Machine-learning estimates, not calculations

[ML-estimated r2SCAN] ZrO2 (space group P21/c), Ni in interstitial configuration in the +1 charge state, monoclinic: migration energy = 2.5 eV
[ML-r2SCAN] GaP (space group F-43m), interstitial Ca atom in charge state +2, zinc-blende: activation energy for migration = 1.46 eV
[ML-estimated r2SCAN] SiC, substitutional Cr on the C sublattice diffusing with a C vacancy in the -1 charge state, 3C: migration energy = 5.06 eV
[estimated HSE06] ZrSiO4 (space group I41/amd), +3 state of La in interstitial configuration, zircon-type: energy barrier for diffusion (excluding formation) = 1.62 eV
[ML-HSE06] ZnSe (space group F-43m), Pt_int^+1, zinc-blende: long-range migration barrier = 0.4 eV
[surrogate r2SCAN] GeO2, 0 state of C_O–V_O pair, α-quartz: diffusion barrier = 3.11 eV
[estimated r2SCAN] zinc-blende ZnTe, Mo on interstitial sites carrying total charge +3: migration barrier = 1.12 eV
[estimated r2SCAN] HfZrO4, diffusing P interstitials with charge +3, ordered ferroelectric: migration enthalpy = 1.41 eV
[estimated r2SCAN] fluorite CaF2, N_i, q = 0: migration barrier = 0.65 eV
[estimated r2SCAN] rutile SnO2, vanadium interstitial migration, +1 charge state: migration barrier = 0.89 eV
[ML-estimated r2SCAN] AlAs (space group F-43m), Lu migration by the interstitial mechanism, zinc-blende, charge +3: hopping barrier for long-range diffusion = 1.69 eV
[surrogate r2SCAN] In2O3, Pd_int(+4), bixbyite: migration energy = 1.79 eV
[ML-r2SCAN] GaAs, interstitial W atoms, q = +2, zinc-blende: activation energy for migration = 1.37 eV
[estimated r2SCAN] polar orthorhombic HfO2, S(O) diffusing via V(O) in charge state -2: migration barrier = 3.2 eV
[ML-estimated r2SCAN] BN (space group P63/mmc), vacancy-mediated I diffusion, hexagonal, on N's site, paired with a vacancy of N, charge +3: hopping barrier for long-range diffusion = 5.32 eV
[ML-predicted HSE06] Sc2O3, S_int in charge state -2, bixbyite: hopping barrier for long-range diffusion = 1.93 eV